Estimated by a model fitted to DFT

According to ML-predicted r2SCAN+rVV10, Zr2Se(100)/BaWO4(101) (remark: this method failed a lab check: work of separation) has an ideal work of separation of 0.52 J m-2.

According to ML-predicted r2SCAN+rVV10, KHoS2(0001)/YCuS2(001) has an ideal work of separation of 0.56 J m-2.